# Surrogate-model predictions (not calculations)

- Mg3InCrO6 (P3): ML-r2SCAN+U and HSE06 static dielectric constant κ 11
- NaBiS2 (Fd-3m): ML-r2SCAN+rVV10 static dielectric constant κ 60
- BaVO3 (Pnma): ML-r2SCAN+U, with HSE06's ε∞ static dielectric constant κ 14
- Ca16Ge15SiO48 (P-1): ML-HSE static dielectric constant κ 21
- AgGaV2O7 (P-1): ML-r2SCAN+U and HSE06 static dielectric constant κ 13
- Na3IGe4 (Pmmn): ML-r²SCAN static dielectric constant κ 15
- Sc2CrO6 (Amm2): ML-r2SCANh static dielectric constant κ 18
- Sr2CaSiSb2As (P-1): ML-r2SCAN and r2SCAN+rVV10 static dielectric constant κ 16
- HgCrO4 (C2/c): ML-r2SCANh static dielectric constant κ 9
- BaAuGaSe3 (C222_1): ML-r2SCAN and r2SCAN+rVV10 static dielectric constant κ 13
- CaZnIn4Pt2N8 (C2/m): ML-r2SCANh static dielectric constant κ 25
- PrAg3Te3 (R-3): ML-HSEsol static dielectric constant κ 16